These calculated values have been blurred a little, so none is exact.

For reference, the approximate hybrid DFT (HSE06) transition level above valence band (0/-2) for a defect pair of a calcium-on-gallium substitution and a lithium-on-gallium substitution in hexagonal GaN (remark: the host may rearrange around Ca_Ga–Li_Ga(0)) is 1.07 eV.
Checked the approximate PBE0 transition level above valence band (-1/-3) for a defect pair of interstitial hydrogen and a native oxygen interstitial in corundum (Al₂O₃) (remark: the host may rearrange around H_i–O_i(-3)) and got 6.58 eV.
The approximate DFT (r2SCAN) data give the segregation energy (from the interior of Si) for magnesium substituted for germanium or silicon at the interface of Ge grown on Si(110) (0.8×10¹⁴ per cm²) as about -1.02 eV.
For FePd on a ZrO₂ substrate (remark: a learned potential made the glass; doubtful), we find the approximate r²SCAN with HSE06 band edges hole barrier to be about 3.44 eV.
For a system consisting of a defect pair of a substitutional gold dopant and interstitial sodium in diamond cubic Si (Fd-3m), the approximate DFT (r2SCAN) transition level above valence band (+1/0) is -0.1 eV.
With approximate HSE06 with spin–orbit coupling, the segregation energy from the bulk for Al for Si in the film (site 5, with 5 Ti and 3 Si as neighbours) at a contact of amorphous Ti0.50Si0.50 on Si, sample 1 is about -1.33 eV.
For a system consisting of substitutional N on the As site at the Al₀.₂₅Ga₀.₇₅As/GaAs(001) interface (1.56×10¹⁴ per cm²), the approximate DFT (r2SCAN) energy relative to the main interface site (in place of As, in the fourth atomic layer of GaAs) is 0.3 eV.
Checked the approximate hybrid DFT (HSE06) segregation energy (from the interior of AlAs) for Cu as an interstitial at the interface of AlAs on GaAs(001) (1.56×10¹⁴ per cm²) and got 0.01 eV.
[approximate DFT (r2SCAN)] The binding energy (positive if they attract) (As_Si(+1) + C_i(-2) → As_Si–C_i(-1)) for a defect pair of an arsenic-on-silicon substitution and a native carbon interstitial in 4H-SiC is 1.3 eV.
Checked the approximate DFT (r2SCAN) activation energy of diffusion for vacancy-assisted diffusion of substitutional magnesium on gold sites in Au (Fm-3m, fcc) and got 1.67 eV.
As for a defect pair of a carbon-on-silicon substitution and interstitial hydrogen in beta-Si₃N₄, the transition level above valence band (-1/-3) with approximate DFT (r2SCAN) comes out at 4.29 eV.
Density functional theory with approximate r²SCAN+rVV10 puts the unrelaxed work of separation for monolayer WSSe (S side down) on CoSi2(110) at 0.25 J/m².
When As on Te's site next to a vacancy of Te in zinc-blende CdTe (F-43m) (remark: the host may rearrange around As_Te–v_Te(-1)) is treated with approximate hybrid DFT (HSE06), the binding energy (positive if they attract) (Fermi level at the conduction band's bottom) is about 0.04 eV.
Approximate hybrid DFT (HSE06) | B on Si's site next to N on C's site in 4H-SiC (P63mc) | binding energy (positive if they attract) (Fermi level at the valence band's top) | about 0.42 eV
For Pb dissolved in Mo at 650 K, the segregation energy at the deepest site at the approximate DFT (r2SCAN) level of theory is about -1.94 eV.
System: the As_Si defect coordinated to 1 Ge and 3 Si at site 1 in plane 5 of Si₀.₅Ge₀.₅/a-Ti₀.₃₃(Si,Ge)0.67 junction sample 4; functional: approximate r²SCAN (Ansatz, unrelaxed); shift of the electron barrier: -0.89 eV.
Evaluating the metastable transition level above valence band (+4/+3) for N on O's site next to a vacancy of O in rutile GeO2 (P42/mnm) (remark: N_O–v_O(+4) may not be converged) with approximate DFT (r2SCAN) gives about -0.32 eV.
This section concerns a defect pair of a nitrogen-on-oxygen substitution and interstitial hydrogen in monoclinic ZrO₂ (P2₁/c), whose transition level above valence band (+2/0) in approximate PBE0 is about 2.20 eV.
